Task: estimate the ML-DFT (r2SCAN) result for SrLa2P2O8F2 (P2_12_12_1).
Answer: effective mass (holes) 9.4 m₀

Task: estimate the ML-r2SCAN+rVV10 result for C14H12InN5O8 (Cmc2_1).
Answer: effective mass (holes) 10.5 m₀

Task: estimate the ML-r2SCAN, averaged at 300 K, over all directions result for MgPb2O5 (Cmcm).
Answer: ⟨mh*⟩ 1.71 m₀

Task: estimate the ML-r2SCAN+rVV10 result for Rb5NaO2S (P4/mmm).
Answer: effective mass (holes) 2.78 m₀

Q: What does ML-r2SCAN+rVV10 give for FrBiCl14 (P1)?
A: The effective mass (holes) is 9.6 m₀.

Q: What does ML-r2SCAN+U give for Mn2P5O16 (P2/c)?
A: The effective mass (holes) is 8.2 m₀.

Q: What does ML-r2SCAN+U+rVV10 give for MoSeBr3 (P2/c)?
A: The effective mass (holes) is 3.8 m₀.

Task: estimate the ML-r2SCAN+U result for MoErF6 (P312).
Answer: effective mass (holes) 21.3 m₀

Q: What does ML-DFT (r2SCAN) give for Ag3SbBr2F6 (C2/m)?
A: The effective mass (holes) is 1.82 m₀.

Q: What does ML-r2SCAN+rVV10 give for W3Se4O2 (P-6m2)?
A: The effective mass (holes) is 0.86 m₀.

Q: What does ML-r2SCAN+U give for Mg2TaMoO6 (I4/m)?
A: The effective mass (holes) is 5.0 m₀.

Q: What does ML-r2SCAN+rVV10 give for Ca3CsCl7 (C2/m)?
A: The effective mass (holes) is 5.0 m₀.